Estimated by a model fitted to DFT

Compound & Theory & Remark & Result \\
\hline
P21/c SrBiO3(10-1) on Fm-3m PbS(110) & surrogate r2SCAN+rVV10 & - & work of interfacial separation 1 J/m^2 \\
P63/mmc Tm(10-10) on P21/c MoO2(10-1) & surrogate r2SCAN+rVV10 & - & work of interfacial separation 4 J/m^2 \\
I4/mmm SnF4(001) on Cmcm SnSe(010) & surrogate r2SCAN+rVV10 & - & work of interfacial separation 0.3 J/m^2 \\
Fm-3m SrF2(110) on Pbam PbZrO3(001) & surrogate r2SCAN+rVV10 & - & work of interfacial separation 1.1 J/m^2 \\
cubic NdHg(110)/hexagonal Ta2GaC(0001) stack & surrogate r2SCAN+rVV10 & - & work of interfacial separation 3 J/m^2 \\
cubic Li(110)/orthorhombic Ga(100) stack & surrogate r2SCAN+rVV10 & - & work of interfacial separation 1.8 J/m^2 \\
orthorhombic LaRh(010)/rhombohedral LaCuO2(01-12) stack & surrogate r2SCAN+rVV10 & this method failed a lab check: work of separation & work of interfacial separation 1.2 J/m^2 \\
Fe(110) on Nb2C(01−12) (anti-CdI2 structure) & surrogate r2SCAN+rVV10 & this method has passed no lab check, and failed one on pairs that react & work of separation (WoS) 3.7 J/m^2 \\
cubic LaPt2(111)/TiSi2(001) (Fddd) stack & surrogate r2SCAN+rVV10 & - & work of interfacial separation 3 J/m^2 \\
cubic Fe(110)/cubic NbRh3(100) stack & surrogate r2SCAN+rVV10 & - & work of interfacial separation 5.1 J/m^2 \\
orthorhombic K2Se3(110)/cubic ZnS(111)B stack & surrogate r2SCAN+rVV10 & - & work of interfacial separation 0.8 J/m^2 \\
tetragonal Mo5Si3(110)/cubic MgTe2(100) stack & surrogate r2SCAN+rVV10 & this method failed a lab check: work of separation & work of interfacial separation 2.1 J/m^2 \\
Ba(110)–YVO4(110) interface & surrogate r2SCAN+rVV10 & this method failed a lab check: a work of adhesion's change between two substrates & work of separation (WoS) 1.1 J/m^2 \\
orthorhombic Zn2SnO4(001) [spinel (100)]/tetragonal CuInTe2(001) stack & surrogate r2SCAN+rVV10 & - & work of interfacial separation 1 J/m^2 \\
Pm-3m MgAu(100) on Fm-3m PtIn2(111) & surrogate r2SCAN+rVV10 & - & work of interfacial separation 1.7 J/m^2 \\
Fd-3m HfMo2(111) on Pa-3 PdSb2(111) & surrogate r2SCAN+rVV10 & - & work of interfacial separation 4.1 J/m^2 \\
P6/mmm YSi2(11-20) on P63/mmc Tm(0001) & surrogate r2SCAN+rVV10 & - & work of interfacial separation 2.6 J/m^2 \\
hexagonal Be(0001)/trigonal Ba5Ta4O15(0001) stack & surrogate r2SCAN+rVV10 & this method failed a lab check: work of separation & work of interfacial separation 0.5 J/m^2 \\
cubic MgPd(110)/orthorhombic Pd3Te2(010) stack & surrogate r2SCAN+rVV10 & - & work of interfacial separation 2 J/m^2 \\
cubic NbRh3(111)/cubic C(111) stack & surrogate r2SCAN+rVV10 & this method failed a lab check: work of separation & work of interfacial separation 5.2 J/m^2 \\
trigonal CaMg2Bi2(0001)/cubic LiZnP(110) stack & surrogate r2SCAN+rVV10 & - & work of interfacial separation 0.9 J/m^2 \\
Li(110) on HfN(110) (rock salt structure) & surrogate r2SCAN+rVV10 & this method has passed no lab check, and failed one on pairs that react & work of separation (WoS) 2.4 J/m^2 \\
cubic YPt3(100)/orthorhombic Cu3Al(021) stack & surrogate r2SCAN+rVV10 & - & work of interfacial separation 3.8 J/m^2 \\
tetragonal MoB(001)/hexagonal MgTe(10-10) stack & surrogate r2SCAN+rVV10 & this method failed a lab check: work of separation & work of interfacial separation 1 J/m^2 \\